# Estimates from a network trained on simulations for materials that may not exist

Calculations on Ca<sub>2</sub>Pd<sub>4</sub>Al<sub>3</sub> (#64) with ML-DFT (r2SCAN) yield a P-wave velocity V<sub>P</sub> of 5.0 km s⁻¹.
With ML-DFT (r2SCAN), we obtain for FePtGe<sub>2</sub> (#8) a P-wave velocity V<sub>P</sub> of 4.3 km s⁻¹.
With ML-DFT (r2SCAN), we obtain for MgMnIr (P-4m2) a P-wave velocity V<sub>P</sub> of 4.6 km s⁻¹.
With ML-DFT (r2SCAN), we obtain for KNd2PdS4 (Cmcm) a P-wave velocity V<sub>P</sub> of 4.2 km s⁻¹.
Calculations on Ti5Ga3Al (P63/mcm) with ML-DFT (r2SCAN) yield a P-wave velocity V<sub>P</sub> of 6.6 km s⁻¹.
Calculations on Zn<sub>7</sub>FeO<sub>16</sub> (#4) with ML-DFT (r2SCAN) yield a P-wave velocity V<sub>P</sub> of 6.3 km s⁻¹.
With ML-r2SCAN+U, we obtain for Ba<sub>2</sub>Cu<sub>3</sub>F<sub>10</sub> (#12) a P-wave velocity V<sub>P</sub> of 4.4 km s⁻¹.
With ML-DFT (r2SCAN), we obtain for TaCoIr (P63/mmc) a P-wave velocity V<sub>P</sub> of 5.1 km s⁻¹.
With ML-DFT (r2SCAN), we obtain for CeN<sub>2</sub> (#139) a P-wave velocity V<sub>P</sub> of 5.6 km s⁻¹.
With ML-DFT (r2SCAN), we obtain for Zr<sub>6</sub>V<sub>3</sub>Cr<sub>7</sub>GeRu<sub>4</sub> (#189) a P-wave velocity V<sub>P</sub> of 5.6 km s⁻¹.
With ML-DFT (r2SCAN), we obtain for La<sub>3</sub>Mg<sub>2</sub>Au<sub>2</sub>Si<sub>4</sub> (#71) a P-wave velocity V<sub>P</sub> of 4.8 km s⁻¹.
Calculations on Hf<sub>4</sub>TiN<sub>4</sub> (#87) with ML-DFT (r2SCAN) yield a P-wave velocity V<sub>P</sub> of 5.9 km s⁻¹.
Calculations on RuNi<sub>6</sub>La (#123) with ML-DFT (r2SCAN) yield a P-wave velocity V<sub>P</sub> of 5.2 km s⁻¹.
Calculations on CaTa<sub>3</sub>Zn<sub>2</sub>W<sub>5</sub>Au (#51) with ML-DFT (r2SCAN) yield a P-wave velocity V<sub>P</sub> of 4.0 km s⁻¹.
Calculations on Zr<sub>6</sub>Ni<sub>5</sub>Zn (#65) with ML-DFT (r2SCAN) yield a P-wave velocity V<sub>P</sub> of 4.9 km s⁻¹.
Calculations on Ni<sub>2</sub>TaCd (#225) with ML-DFT (r2SCAN) yield a P-wave velocity V<sub>P</sub> of 4.7 km s⁻¹.